Formula, Symmetry, Functional, Resistivity at 300 K [μΩ cm]
Cu2NiSe2, Ibam, ML-PBEsol with spin–orbit coupling, 54
WPt3, Pm-3m, ML-r²SCAN, 28.0
Ti2Cr2Ga10C9, C2/m, ML-r²SCAN, 59
TiIr5, P4/mmm, ML-r²SCAN, 16.2
BaRhSi2, Cmcm, ML-r²SCAN, 38.2
TaW2Ce2O, Amm2, ML-r²SCAN, 58
AgSb2S4, C2/c, ML-GGA-PBEsol, 117
Ba6Hf4TaGe7, P31m, ML-r²SCAN, 123